Estimates, from a fitted model

# ML-estimated direct gap [eV]; ML-estimated volume modulus [GPa]; ML-estimated volume per atom [Å³ per atom]; ML-estimated band gap [electronvolts]
Ga0.0024Si0.0576Sn0.04Ge0.9 = 0.77 73 23 0.64
NiMoS4 [C2/m] = 1.07 52 17.9 0.75
Si0.046Ge0.8977C0.0473Sn0.009 [Fd-3m] = 0.70 80 21 0.57
SnGa6Te10 = 1.23 29 32 1.12
Li3P5O14 = 7.96 43 11.6 8.21
K2ZnO2 = 4.09 48 17.8 3.73
SiWS4 = 1.72 38 20 1.65
N5Sb3 = 2.27 59 14.9 1.69
BaAsO3 = 4.77 58 16.9 4.25
ErCr3N4 = 1.36 220 9.9 0.88
Rb2Al2SeS3 [C2/c] = 4.31 22 28 3.81